Estimated by a model fitted to DFT

{"compound": "F-43m BP(110) on P42/mnm MgF2(110)", "method": "ML-predicted r2SCAN+rVV10", "work of separation [J/m²]": 0.41}
{"compound": "Fm-3m Ag(100) on R-3m RbTbSe2(11-20)", "method": "ML-predicted r2SCAN+rVV10", "remark": "this method failed a lab check: work of separation", "work of separation [J/m²]": 0.85}